ML-r2SCAN+rVV10 gives orthorhombic CaSc2O4 (001)/orthorhombic La2TiO5 (010) (remark: this method failed a lab check) an ideal work of separation of 1.47 J/m2.

ML-r2SCAN+rVV10 predicts that trigonal SnS2 (0001)/cubic LaSn3 (100) (remark: this method failed a lab check) has an ideal work of separation of 1.29 J/m2.

ML-r2SCAN+rVV10 gives orthorhombic In4Se3 (010)/tetragonal MgF2 (100) (remark: this method failed a lab check) an ideal work of separation of 0.22 J/m2.

ML-r2SCAN+rVV10 gives Fd-3m TiW(111) [bcc (111)] on P21/m In6S7(001) (remark: this method failed a lab check) an ideal work of separation of 3.36 J/m2.

ML-r2SCAN+rVV10 gives cubic Al (100)/cubic ZnSe2 (110) (remark: this method failed a lab check) an ideal work of separation of 1.44 J/m2.

ML-r2SCAN+rVV10 predicts that cubic Ir (111)/rhombohedral Y2O3 (0001) (remark: this method failed a lab check) has an ideal work of separation of 1.15 J/m2.

ML-r2SCAN+rVV10 predicts that cubic CoSi (100)/orthorhombic NdBO3 (011) (remark: this method failed a lab check) has an ideal work of separation of 0.96 J/m2.

ML-r2SCAN+rVV10 predicts that hexagonal InN (10-10)/cubic HfPdSn (110) (remark: this method failed a lab check) has an ideal work of separation of 2.71 J/m2.

ML-r2SCAN+rVV10 gives P63mc ZnS(0001)A on Pnnm PtO2(010) (remark: this method failed a lab check) an ideal work of separation of 2.05 J/m2.

ML-r2SCAN+rVV10 predicts that I4/mcm Ta2B(001) on Pmc21 InGaN2(100) [wurtzite (11-20)] (remark: this method failed a lab check) has an ideal work of separation of 3.97 J/m2.

ML-r2SCAN+rVV10 gives rhombohedral PtCoO2 (0001)/cubic B2O3 (100) (remark: this method failed a lab check) an ideal work of separation of 1.81 J/m2.

ML-r2SCAN+rVV10 gives P41212 Ti5Si4(001) on P213 RhSi(110) (remark: this method failed a lab check) an ideal work of separation of 3.43 J/m2.